cubic NbRb3Se4 (I-43m) by ML-r²SCAN+rVV10 (remark: without LO-TO splitting) -> maximum zone-center phonon frequency (no LO-TO splitting) 309 cm^-1
Cs2InAlSe4 (C2/c) by ML-r2SCAN (remark: without LO-TO splitting) -> maximum zone-center phonon frequency (no LO-TO splitting) 395 cm^-1
monoclinic AlBa2NaS4 (P21/m) by ML-r²SCAN+rVV10 (remark: without LO-TO splitting) -> maximum zone-center phonon frequency (no LO-TO splitting) 468 cm^-1
orthorhombic ScAuGeS3 (Cmcm) by ML-r2SCAN (remark: without LO-TO splitting) -> maximum zone-center phonon frequency (no LO-TO splitting) 364 cm^-1
SrBiO(BO3) (P21/c) by ML-r2SCAN (remark: without LO-TO splitting) -> maximum zone-center phonon frequency (no LO-TO splitting) 1331 cm^-1
orthorhombic In2Ba2BrF3 (Cmcm) by ML-PBEsol+U (remark: without LO-TO splitting) -> maximum zone-center phonon frequency (no LO-TO splitting) 272 cm^-1
tetragonal Al2Mg19Ge9O40 (P-4m2) by ML-r2SCAN (remark: without LO-TO splitting) -> maximum zone-center phonon frequency (no LO-TO splitting) 814 cm^-1
cubic Sn12Hf12SN (Fd-3m) by ML-r2SCAN (remark: without LO-TO splitting) -> maximum zone-center phonon frequency (no LO-TO splitting) 370 cm^-1
Sr2YRhO6 (Fm-3m) by ML-r2SCAN (remark: without LO-TO splitting) -> maximum zone-center phonon frequency (no LO-TO splitting) 790 cm^-1
tetragonal Ru2ZnO6 (P42/mnm) by ML-r2SCAN (remark: without LO-TO splitting) -> maximum zone-center phonon frequency (no LO-TO splitting) 750 cm^-1
monoclinic NiLu2O4 (P21/c) by ML-r2SCAN (remark: without LO-TO splitting) -> maximum zone-center phonon frequency (no LO-TO splitting) 660 cm^-1
triclinic Sn2Sr3B6O16 (P-1) by ML-r2SCAN (remark: without LO-TO splitting) -> maximum zone-center phonon frequency (no LO-TO splitting) 1437 cm^-1